Calculated results with some random noise added

{"formula": "monoclinic HfO2", "sg": "P21/c", "case": "vacancy of Hf next to a vacancy of O", "xc": "approximate HSE", "remark": "the host may rearrange around v_Hf–v_O(+1); the host may rearrange around v_Hf(-1)", "binding energy (V_Hf^-1 + V_O^+2 -> (V_Hf–V_O)^+1, energy released on pairing) [eV]": 1.83}
{"formula": "wurtzite AlN", "sg": "P63mc", "case": "vacancy of Al next to interstitial H", "xc": "approximate HSE", "trap level E_t − E_v (-1/-2) [eV]": 2.51}
{"formula": "α-gallium nitride", "case": "pair made of a Ga self-interstitial and a Fe-on-Ga substitution (Ga_i–Fe_Ga)", "xc": "approximate HSE", "remark": "Fe_Ga–Ga_i(+1) has rearranged away from the named sites", "binding energy (Fermi level at the conduction band minimum, energy released on pairing) [eV]": 2.89}
{"formula": "β-gallium oxide", "sg": "C2/m", "case": "interstitial In (In_i) diffusion, q = +3", "xc": "approximate HSE", "remark": "In r2SCAN a form with the displaced host atom further from the guest, or the host further rearranged, lies up to 0.2 eV below the lowest compact form", "migration energy barrier along the [0 1 0] direction [eV]": 0.85}
{"formula": "4H-silicon carbide", "case": "pair made of a Mg-on-Si substitution and a B-on-Si substitution (MgSi–BSi)", "xc": "approximate HSE", "remark": "B_Si–Mg_Si can rearrange into a lower defect", "trap depth E_c − E_t (+1/0) [eV]": 3.25}
{"formula": "C", "sg": "Fd-3m", "case": "Mg on C's site next to interstitial C", "xc": "approximate HSE", "remark": "Mg_C–C_i(+1) has rearranged away from the named sites", "trap level E_t − E_v (+1/-1) [eV]": 3.07}
{"formula": "zinc-blende SiGe", "case": "pair made of the Si vacancy and an As-on-Si substitution (VSi–AsSi), an ordered alloy", "xc": "approximate HSE", "remark": "As_Si–v_Si(-2) can rearrange into a lower defect; As_Si–v_Si(-3) can rearrange into a lower defect", "trap level E_t − E_v (-2/-3) [eV]": 0.78}
{"formula": "diamond cubic Si", "sg": "Fd-3m", "case": "In on Si's site next to interstitial Ni", "xc": "approximate HSE", "binding energy (In_Si^0 + Ni_i^0 -> (In_Si–Ni_i)^0, energy released on pairing) [eV]": 0.97}
{"formula": "monoclinic zirconia", "case": "pair made of the O vacancy and a N-on-O substitution (VO–NO)", "xc": "approximate HSE", "trap level E_t − E_v (+1/0) [eV]": 4.31}
{"formula": "rutile (titanium dioxide)", "case": "oxygen divacancy (VO–VO)", "xc": "approximate HSE", "remark": "sensitive to the host's soft mode; v_O–v_O(+4) may not be converged", "binding energy (V_O^+2 + V_O^+2 -> (V_O–V_O)^+4, energy released on pairing) [eV]": -0.02}
{"formula": "HfZrO4 (HZO)", "sg": "Pc", "case": "pair made of a Ta-on-Hf substitution and a Ga-on-Hf substitution (TaHf–GaHf), an ordered alloy", "xc": "approximate HSE", "binding energy (Ga_Hf^-1 + Ta_Hf^-1 -> (Ga_Hf–Ta_Hf)^-2, energy released on pairing) [eV]": 0.03}
{"formula": "alpha-quartz silica", "sg": "P3221", "case": "pair made of a C-on-O substitution and an As-on-Si substitution (CO–AsSi)", "xc": "approximate HSE", "remark": "As_Si–C_O can rearrange into a lower defect", "trap depth E_c − E_t (0/-1) [eV]": 2.15}